# Surrogate-model predictions for known or invented materials (not calculations)

| Formula | Symmetry | Case | Functional | Result |
|---|---|---|---|---|
| Mg13Ga5 | Pm | (102) slab | ML-r2SCAN meta-GGA | specific surface energy 0.7 J m⁻² |
| Sc3RhO6 | P6122 | - | ML-HSE06 hybrid DFT | predicted energy band gap 3.8 eV |